These calculated values have been blurred a little, so none is exact

According to approximate HSE06, a Ti atom occupying a Si site beside an As_Si substitution in 4H-SiC has a binding energy of the +1 complex of -0.39 eV.
According to approximate HSE06, Mg substituting for Al with the Mg_Al substitutional defect as its nearest neighbour in theta-Al2O3 (space group C2/m) has a binding energy for E_F pinned at the valence band's top of 0.25 eV.
According to approximate HSE06, Nb on Hf's site next to interstitial F in monoclinic HfO2 (remark: Nb_Hf–F_i can rearrange into a lower defect; F_i can rearrange into a lower defect) has a fixed-charge binding energy (q = 0) of 0.08 eV.